Surrogate-model predictions

{"compound": "cubic TbHg (100) on orthorhombic CaAg (111)", "method": "ML-r²SCAN+rVV10", "interface separation energy [J/m2]": 1.73}
{"compound": "Fm-3m TiN(100) on Fm-3m Pd(110)", "method": "ML-r²SCAN+rVV10", "interface separation energy [J/m2]": 2.61}
{"compound": "orthorhombic BaPd (010) on hexagonal thulium (0001)", "method": "ML-r²SCAN+rVV10", "interface separation energy [J/m2]": 1.43}
{"compound": "cubic Cu3Au (100) on hexagonal strontium (0001)", "method": "ML-r²SCAN+rVV10", "interface separation energy [J/m2]": 2.21}
{"compound": "Pm-3m LaZn(110) on Cmcm ZrSi2(021)", "method": "ML-r²SCAN+rVV10", "interface separation energy [J/m2]": 2.6}
{"compound": "hexagonal BaAg5 (10-10) on tetragonal lanthanum copper oxyselenide (100)", "method": "ML-r²SCAN+rVV10", "remark": "this method failed a lab check: work of separation", "interface separation energy [J/m2]": 1.04}
{"compound": "cubic RbHgF3 (110) on cubic cadmium selenide (110)", "method": "ML-r²SCAN+rVV10", "interface separation energy [J/m2]": 0.92}
{"compound": "I4/mmm La2O2Te(103) on Pm-3m CsAu(110)", "method": "ML-r²SCAN+rVV10", "interface separation energy [J/m2]": 0.56}
{"compound": "rhombohedral LiPb (11-20) on orthorhombic Zr3AlN (021)", "method": "ML-r²SCAN+rVV10", "interface separation energy [J/m2]": 1.89}
{"compound": "hexagonal nickel arsenide (10-10) on orthorhombic Y4C5 (010)", "method": "ML-r²SCAN+rVV10", "interface separation energy [J/m2]": 2.55}
{"compound": "1T'-MoTe2 (001) on CaCu5-type ThIr5 (10-10)", "method": "ML-r²SCAN+rVV10", "interface separation energy [J/m2]": 1.76}
{"compound": "rhombohedral indium fluoride (0001) on trigonal CaCd2P2 (10-11)", "method": "ML-r²SCAN+rVV10", "interface separation energy [J/m2]": 0.81}
{"compound": "half-Heusler lithium zinc phosphide (110) on tetragonal silver indium sulfide (110)", "method": "ML-r²SCAN+rVV10", "interface separation energy [J/m2]": 1.37}
{"compound": "B2 HoRh (111) on hexagonal vanadium aluminum carbide (0001)", "method": "ML-r²SCAN+rVV10", "interface separation energy [J/m2]": 4.31}
{"compound": "rock-salt protactinium nitride (111) on B2 VTc (110)", "method": "ML-r²SCAN+rVV10", "interface separation energy [J/m2]": 4.35}
{"compound": "Pnma Ni2Ge(100) on Fm-3m CaF2(110)", "method": "ML-r²SCAN+rVV10", "remark": "this method failed a lab check: work of separation", "interface separation energy [J/m2]": 0.72}
{"compound": "calcium (111)/gallium oxide (0001) (corundum type)", "method": "ML-r²SCAN+rVV10", "remark": "this method failed a lab check: a work of adhesion's change between two substrates", "work of interfacial separation per unit area [J/m2]": 2.51}
{"compound": "scheelite-type hafnium germanate (001) on cubic lutetium titanate (100)", "method": "ML-r²SCAN+rVV10", "interface separation energy [J/m2]": 2.12}
{"compound": "ε-ZnO2H2 (101) on trigonal beryllium fluoride (10-10)", "method": "ML-r²SCAN+rVV10", "interface separation energy [J/m2]": 1.32}
{"compound": "rhombohedral Zr3O (10-11) on L12 trinickel silicide (110)", "method": "ML-r²SCAN+rVV10", "interface separation energy [J/m2]": 4.41}
{"compound": "cubic copper tantalum sulfide (100) on cubic zinc aluminate (100)", "method": "ML-r²SCAN+rVV10", "interface separation energy [J/m2]": 1.57}
{"compound": "cubic iridium (111) on tetragonal tantalum arsenide (103)", "method": "ML-r²SCAN+rVV10", "interface separation energy [J/m2]": 3.38}
{"compound": "orthorhombic indium monosulfide (010) on trigonal titanium disulfide (0001)", "method": "ML-r²SCAN+rVV10", "interface separation energy [J/m2]": 0.23}
{"compound": "tetragonal Zr2Ni (101) on tetragonal magnesium fluoride (100)", "method": "ML-r²SCAN+rVV10", "remark": "this method failed a lab check: work of separation", "interface separation energy [J/m2]": 0.82}
{"compound": "lead (001)/zirconia (001) (tetragonal zirconia type)", "method": "ML-r²SCAN+rVV10", "remark": "this method failed a lab check: a work of adhesion's change between two substrates", "work of interfacial separation per unit area [J/m2]": 0.46}
{"compound": "Pm-3n V3Ge(110) on Fm-3m Na2Se(110)", "method": "ML-r²SCAN+rVV10", "remark": "this method failed a lab check: work of separation", "interface separation energy [J/m2]": 1.49}
{"compound": "Cmcm CaTi2O4(001) on Fm-3m Ag(110)", "method": "ML-r²SCAN+rVV10", "interface separation energy [J/m2]": 1.51}
{"compound": "bcc molybdenum (100) on tetragonal AgYTe2 (100)", "method": "ML-r²SCAN+rVV10", "remark": "this method failed a lab check: work of separation", "interface separation energy [J/m2]": 2.18}
{"compound": "I41/a CaMoO4(112) on P41212 SiO2(001)", "method": "ML-r²SCAN+rVV10", "interface separation energy [J/m2]": 1.85}
{"compound": "fcc thorium (111) on tetragonal titanium diantimonide (112)", "method": "ML-r²SCAN+rVV10", "interface separation energy [J/m2]": 2.31}
{"compound": "titanium disilicide (111) (Fddd) on tetragonal VNi3 (001)", "method": "ML-r²SCAN+rVV10", "interface separation energy [J/m2]": 4.46}
{"compound": "cubic cobalt disilicide (110) on tantalum nitride (10-10) (P-6m2)", "method": "ML-r²SCAN+rVV10", "interface separation energy [J/m2]": 2.27}